Surrogate-model predictions

ML-predicted r²SCAN+rVV10 gives hexagonal Ru7B3 (0001) on top of bcc Mo (111) a W_sep of 5.66 J/m².

ML-predicted r²SCAN+rVV10 gives bcc Na (110) on top of β-Ta2N (11-2-1) a W_sep of 1.19 J/m².

ML-predicted r²SCAN+rVV10 gives Sn(100) on YOF(0001) (rhombohedral oxyfluoride structure) (remark: this method failed a lab check: a work of adhesion's change between two substrates) a W_sep of 0.32 J/m².

ML-predicted r²SCAN+rVV10 gives hexagonal Sr (10-11) on top of tetragonal BaTiO3 (100) (remark: this method failed a lab check: work of separation) a W_sep of 2.51 J/m².

ML-predicted r²SCAN+rVV10 predicts that P4/nmm CuMnAs(100) on Cmcm NiB(110) has a W_sep of 2.84 J/m².

ML-predicted r²SCAN+rVV10 predicts that tetragonal WSi2 (101) on top of tetragonal PbClF (001) (remark: this method failed a lab check: work of separation) has a W_sep of 0.3 J/m².

ML-predicted r²SCAN+rVV10 predicts that hexagonal ScB2 (10-11) on top of monoclinic Ir4Si5 (001) has a W_sep of 3.18 J/m².

ML-predicted r²SCAN+rVV10 gives monoclinic YNbO4 (010) on top of cubic GaP (110) a W_sep of 0.54 J/m².

ML-predicted r²SCAN+rVV10 predicts that cubic HfRu (111) on top of rhombohedral Al4C3 (0001) (remark: this method failed a lab check: work of separation) has a W_sep of 2.58 J/m².

ML-predicted r²SCAN+rVV10 gives fcc Ni (100) on top of hexagonal Re (0001) a W_sep of 5.55 J/m².

ML-predicted r²SCAN+rVV10 gives orthorhombic Pb3O4 (100) on top of rhombohedral SrCN2 (01-12) a W_sep of 0.7 J/m².

ML-predicted r²SCAN+rVV10 predicts that Fm-3m CaF2(110) on P42/mnm MnF2(100) has a W_sep of 0.67 J/m².

ML-predicted r²SCAN+rVV10 predicts that tetragonal MoO2 (100) on top of cubic V3Ge (100) has a W_sep of 3.37 J/m².

ML-predicted r²SCAN+rVV10 gives fcc Cu (100) on top of rhombohedral InSe (0001) (remark: this method failed a lab check: work of separation) a W_sep of 0.78 J/m².

ML-predicted r²SCAN+rVV10 predicts that hexagonal Mg (0001) on top of cubic Ir (110) has a W_sep of 4.21 J/m².

ML-predicted r²SCAN+rVV10 predicts that Rh(001) on RuSi(110) (caesium chloride structure) (remark: this method has passed no lab check, and failed one on pairs that react) has a W_sep of 4.52 J/m².

ML-predicted r²SCAN+rVV10 predicts that Fd-3m HfW2(100) on F-43m NiMnSb(111) has a W_sep of 4.36 J/m².

ML-predicted r²SCAN+rVV10 predicts that P42/mnm SnO2(100) on R-3m CuInO2(01-12) has a W_sep of 1.54 J/m².

ML-predicted r²SCAN+rVV10 gives R-3m Bi(0001) on Fm-3m Xe(111) (remark: this method failed a lab check: work of separation) a W_sep of 0.19 J/m².

ML-predicted r²SCAN+rVV10 predicts that cubic ScAl3 (111) on top of rhombohedral AlF3 (0001) (remark: this method failed a lab check: work of separation) has a W_sep of 0.61 J/m².

ML-predicted r²SCAN+rVV10 predicts that Pnma La2TiO5(001) on Fm-3m K2Te(110) has a W_sep of 0.86 J/m².

ML-predicted r²SCAN+rVV10 predicts that cubic ZrMo2 (110) on top of orthorhombic YAlO3 (100) (remark: this method failed a lab check: work of separation) has a W_sep of 2.3 J/m².

ML-predicted r²SCAN+rVV10 predicts that trigonal IrGe4 (0001) on top of rhombohedral MoS2 (0001) (remark: this method failed a lab check: work of separation) has a W_sep of 0.63 J/m².

ML-predicted r²SCAN+rVV10 gives rhombohedral PdCoO2 (01-15) on top of hexagonal MnAs (10-10) a W_sep of 1.87 J/m².

ML-predicted r²SCAN+rVV10 predicts that rhombohedral KHoS2 (0001) on top of tetragonal PtS (100) has a W_sep of 0.9 J/m².

ML-predicted r²SCAN+rVV10 predicts that orthorhombic Co2Si (101) on top of δ-Ni2Si (101) has a W_sep of 5.56 J/m².

ML-predicted r²SCAN+rVV10 gives P-31m Ta2N(0001) on P212121 GeF2(101) (remark: this method failed a lab check: work of separation) a W_sep of 2.55 J/m².

ML-predicted r²SCAN+rVV10 gives P6/mmm AlB2(0001) on I4/mcm Hf2Ge(211) a W_sep of 3.94 J/m².

ML-predicted r²SCAN+rVV10 predicts that cubic AlP (111)A on top of cubic ZnS (111)B has a W_sep of 2.36 J/m².

ML-predicted r²SCAN+rVV10 gives P63/mmc RhTe(10-10) on Pnma PtSi(011) a W_sep of 1.94 J/m².

ML-predicted r²SCAN+rVV10 gives orthorhombic KO (111) on top of tetragonal Ba2ZnN2 (101) a W_sep of 0.63 J/m².

ML-predicted r²SCAN+rVV10 gives hexagonal YB2 (10-11) on top of Chevrel-phase Mo3Te4 (10-11) a W_sep of 1.77 J/m².